# Machine-learning estimates for materials that may not exist (not first-principles results)

## Tb3ReB7 (Cmcm)
ML-DFT-r2SCAN results
plasma frequency: 1.78 eV

## Mg18Sc12Pd2Rh3 (Cmcm)
ML-DFT-r2SCAN results
plasma frequency: 2.28 eV

## Mn2Ni3Si (P63/mmc)
ML-DFT-r2SCAN results
plasma frequency: 2.60 eV

## Ti4FeCo3 (P4/mmm)
ML-DFT-r2SCAN results
plasma frequency: 4.11 eV

## Ag2Al3 (P-1)
ML-DFT-r2SCAN results
plasma frequency: 7.22 eV

## Sc4CoNi2Ga (R-3m)
ML-DFT-r2SCAN results
plasma frequency: 3.35 eV

## UVCo8As4 (P63/mmc)
ML-DFT-r2SCAN results
plasma frequency: 1.64 eV

## Sr4Th2AlGa5 (P-6m2)
ML-DFT-r2SCAN results
plasma frequency: 2.12 eV

## Mn5Si3-type Y5Si3
ML-DFT-r2SCAN results
plasma energy in r2SCAN: 1.67 eV

## Tl2Fe3TeO (Pm)
ML-DFT-r2SCAN results
plasma frequency: 1.82 eV

## SrCaMgIn (P4mm)
ML-DFT-r2SCAN results
plasma frequency: 4.40 eV

## Fe2Sn3Mo (P4/nmm)
ML-r2SCAN, from the Fermi surface results
mean plasma frequency: 3.14 eV

## Ce6SnBi2Te3 (C2/m)
ML-r2SCAN+rVV10 results
plasma frequency: 1.65 eV

## Ta7Nb8IrC16 (P-1)
ML-DFT-r2SCAN results
plasma frequency: 4.35 eV

## Hf6N5 (P63/mcm)
ML-DFT-r2SCAN results
plasma frequency: 3.30 eV

## La5Ge4Ir8Rh15 (I4/mcm)
ML-DFT-r2SCAN results
plasma frequency: 2.43 eV

## NiRhIr2 (I-4m2)
ML-DFT-r2SCAN results
plasma frequency: 5.58 eV

## LaNiCu (P-6m2)
ML-DFT-r2SCAN results
plasma frequency: 3.96 eV

## Y3Zr2Cu2 (C2/m)
ML-DFT-r2SCAN results
plasma frequency: 2.21 eV

## Cu15Ni10B6Pd5 (F-43m)
ML-DFT-r2SCAN results
plasma frequency: 3.16 eV

## Sc4TiPt5 (P4/mmm)
ML-DFT-r2SCAN results
plasma frequency: 5.66 eV

## Nd10Au3As8O10 (I4/m)
ML-DFT-r2SCAN results
plasma frequency: 2.64 eV

## Sc3Ag2In (P4/mmm)
ML-DFT-r2SCAN results
plasma frequency: 3.96 eV

## Nb2Zn3Al3 (Pmmm)
ML-DFT-r2SCAN results
plasma frequency: 4.98 eV